| compound | symmetry | case | functional | E$_{vac}$ − E$_{F}$ [eV] |
|---|---|---|---|---|
| CuPd4AuSe6 | P-3m1 | (0001) surface | ML-DFT (r2SCAN) | 5.26 |
| orthorhombic IrAgGa$_{2}$ (210) surface | Pnma | - | ML-DFT (r2SCAN) | 4.50 |
| orthorhombic Sr$_{5}$YIn$_{6}$ (010) surface | Immm | - | ML-DFT (r2SCAN) | 3.00 |
| cubic Rh$_{2}$TiSi (110) surface | Fm$\bar{3}$m | - | ML-DFT (r2SCAN) | 4.30 |
| orthorhombic Ta$_{2}$NiGe$_{4}$ (010) surface | Cmcm | - | ML-DFT (r2SCAN) | 4.44 |
| cubic YP (100) surface | Fm$\bar{3}$m | - | ML-r2SCAN+rVV10 | 4.09 |
| orthorhombic CaZn$_{9}$In$_{2}$Ag$_{5}$Sn (130) surface | Cmcm | - | ML-DFT (r2SCAN) | 4.06 |
| orthorhombic Rh$_{6}$AlGe$_{2}$ (001) surface | Immm | - | ML-DFT (r2SCAN) | 4.67 |